These calculated values have been blurred a little, so none is exact

ferroelectric orthorhombic hafnium(IV) oxide, Y_Hf–La_Hf
functional: approximate DFT-HSE06
E_bind for neutral pair from neutral constituents (energy released on pairing): 1.01 eV

β-gallium sesquioxide in C2/m, Zn_Ga–Fe_Ga
functional: approximate DFT-HSE06
E(+/0) - E_VBM: 0.72 eV